1. IrSc2Ba5 (No. 12), (20-1) surface plane: ML-GGA-PBEsol work function 2.49 eV
2. Sr2PtO4 (I41/acd): ML-r²SCAN electron effective mass 1.24 electron masses
3. Nb2AlC deposited on AlSb (001): ML-r²SCAN interface energy 1.10 J/m²
4. glassy In0.58Ga0.42Ox: ML-r2SCAN+rVV10 (remark: a learned potential made the glass) formation energy -1.87 eV/atom
5. ordered CdSe0.25S0.75 (No. 31), H_i defect: an ML model of the study of a defect (r2SCAN, against HSE06's band edges) (remark: further charges may be stable) defect's formation energy in mid-gap, under the growth that favours it 1.20 eV
6. Co4Zr4Hf (No. 87), (001) surface plane: ML-BEEF-vdW, on RPBE's structures adsorption energy of OH by BEEF-vdW -2.03 eV
7. P42/ncm AuI(001) on P63mc AlN(10-10): ML-r2SCAN+rVV10 (remark: this method failed a lab check) work of separation 0.37 J/m²
8. La4SbO4I (No. 65), (150) surface plane: ML-r²SCAN ionization energy 3.14 eV
9. RhAl4Mg3YSr3 (No. 62), (100) surface plane: ML-r²SCAN work function 3.01 eV
10. Ba2AsBr (No. 166): ML-r2SCAN and r2SCAN+rVV10 static dielectric constant 13.6
11. HfBaN2 (No. 87): ML-r²SCAN mean linear thermal expansion at 300 K 6.7 ppm/K
12. AlAg4Sc (No. 216): ML-r²SCAN formation energy -0.07 eV per atom